# Properties predicted by machine learning (not first-principles results)

## CoMn₃Gd₄O₁₂ (#62), v_Gd migration, ion charge: 3, path: the easiest
ML-r2SCAN+U on a learned potential's paths results
migration barrier: 3.15 eV

## In₃Pt₂Ca₅ (#63)
ML-r²SCAN results
phonon-limited resistivity at 300 K: 57 μΩ cm

## Al₄Hg₂Si₅O₁₈ (#41)
ML-r²SCAN results
shear modulus: 34.0 GPa

## TaPd₃/ZnO (0001) metal-semiconductor junction
ML-r²SCAN results
interface energy: 0.66 J/m²